Machine-learning estimates, not calculations

MgGa2O4(001) covered by Ag(111)
functional: ML-estimated r2SCAN+rVV10
remark: this method failed a lab check: a work of adhesion's change between two substrates
work of separation: 0.64 J/m²

LiZn(100)/NbRuSb(100) stack
functional: ML-estimated r2SCAN+rVV10
remark: this method failed a lab check: work of separation
work of separation: 2.1 J/m²